Predictions of a model fitted to DFT (not calculations).

With ML-r2SCAN+rVV10 with HSE06 band edges, we obtain for ZnSe (110) (F4̄3m) deposited on HfO₂ (010) (Pbca) a VBO (film − the substrate) of 2.82 eV. Calculations on NiO (100) (Fm3̄m) deposited on Li₃NbO₄ (100) (I4̄3m), coincidence cell 2 with ML-r2SCAN+rVV10 with HSE06 band edges yield a VBO (film − the substrate) of 1.74 eV. Calculations on P63/mmc MoSe2(0001) on C2/c BiVO4(010) with ML-r2SCAN+rVV10 with HSE06 band edges yield a VBO (film − the substrate) of 2.23 eV. Calculations on XeF₄ (111̄) (P2₁/c) deposited on Ba₃P₄ (110) (Fdd2) with ML-r2SCAN+rVV10 with HSE06 band edges yield a VBO (film − the substrate) of -2.60 eV. With ML-r2SCAN+rVV10 with HSE06 band edges, we obtain for Pnma NdGaO3(001) on R-3 Zn2SiO4(21-31) (remark: 4f levels left out) a VBO (film − the substrate) of 0.33 eV. Calculations on RbYS₂ (101̄4) (R3̄m) deposited on RuSi (100) (P2₁3) with ML-r2SCAN+rVV10 with HSE06 band edges yield a VBO (film − the substrate) of -1.67 eV. With ML-r2SCAN+rVV10 with HSE06 band edges, we obtain for SrTiO₃ (100) (Pm3̄m) deposited on AgIn₅Se₈ (001) (P4̄2m) a VBO (film − the substrate) of -0.44 eV. With ML-r2SCAN+rVV10 with HSE06 band edges, we obtain for Pnma YScO3(100) on P-3m1 Mg3Sb2(0001), fit 3 a VBO (film − the substrate) of -3.85 eV. With ML-r2SCAN+rVV10 with HSE06 band edges, we obtain for Cmcm Ca3VN3(010) on I4mm Pb2ZrTiO6(110) [perovskite (100)] a VBO (film − the substrate) of 1.69 eV. With ML-r2SCAN+rVV10 with HSE06 band edges, we obtain for PtAs₂ (110) (Pa3̄) deposited on SrZrO₃ (110) (Pm3̄m) a VBO (film − the substrate) of 2.68 eV. With ML-r2SCAN+rVV10 with HSE06 band edges, we obtain for P63mc ZnO(11-20) on Immm CsS(101) a VBO (film − the substrate) of -1.19 eV. With ML-r2SCAN+rVV10 with HSE06 band edges, we obtain for GaSe (0001) (P6₃/mmc) deposited on HfSe₂ (0001) (P3̄m1) a VBO (film − the substrate) of 0.35 eV. With ML-r2SCAN+rVV10 with HSE06 band edges, we obtain for KPrS₂ (101̄4) (R3̄m) deposited on SrMoO₄ (001) (I4₁/a) (remark: 4f levels left out) a VBO (film − the substrate) of 2.68 eV. With ML-r2SCAN+rVV10 with HSE06 band edges, we obtain for Imma Zn2SnO4(001) [spinel (100)] on R-3m Bi2Te2Se(0001) a VBO (film − the substrate) of -1.01 eV. With ML-r2SCAN+rVV10 with HSE06 band edges, we obtain for LaBr₃ (101̄1) (P6₃/m) deposited on InSb (110) (F4̄3m) a VBO (film − the substrate) of -2.88 eV. With ML-r2SCAN+rVV10 with HSE06 band edges, we obtain for GdScO₃ (100) (Pnma) deposited on Si₃N₄ (101̄0) (P31c), coincidence cell 2 (remark: 4f levels left out) a VBO (film − the substrate) of -1.94 eV. Calculations on LiZnN (110) (F4̄3m) deposited on Nb₂O₅ (100) (C2/c) with ML-r2SCAN+rVV10 with HSE06 band edges yield a VBO (film − the substrate) of 2.53 eV. Calculations on BaF₂ (111) (Fm3̄m) deposited on Pr₂O₂Se (0001) (P3̄m1) with ML-r2SCAN+rVV10 with HSE06 band edges (remark: 4f levels left out) yield a VBO (film − the substrate) of -4.85 eV. Calculations on HfO₂ (011) (Pbca) deposited on AlF₃ (101̄4) (R3̄c) with ML-r2SCAN+rVV10 with HSE06 band edges yield a VBO (film − the substrate) of 3.36 eV. Calculations on Fm-3m PbF2(110) on Fd-3m C(110) with ML-r2SCAN+rVV10 with HSE06 band edges yield a VBO (film − the substrate) of -0.66 eV. Calculations on R-3 CaPdF6(01-12) on Cm AlGa3N4(010) [wurtzite (11-20)] with ML-r2SCAN+rVV10 with HSE06 band edges yield a VBO (film − the substrate) of -2.60 eV. With ML-r2SCAN+rVV10 with HSE06 band edges, we obtain for BiOBr (001) (P4/nmm) deposited on CuGaSe₂ (110) (I4̄2d) a VBO (film − the substrate) of -2.29 eV. Calculations on CeO₂ (110) (Fm3̄m) deposited on SrZrO₃ (110) (Pm3̄m) with ML-r2SCAN+rVV10 with HSE06 band edges yield a VBO (film − the substrate) of -0.31 eV. With ML-r2SCAN+rVV10 with HSE06 band edges, we obtain for F-43m InAs(110) on P21/m HfSe3(001), fit 2 a VBO (film − the substrate) of 0.48 eV.